Estimated by a model fitted to DFT

| compound | method | remark | work of separation per unit area [J/m²] |
|---|---|---|---|
| cubic TaN(100)/MgTe2(100) interface | ML-predicted r2SCAN+rVV10 | this method failed a lab check: work of separation | 0.96 |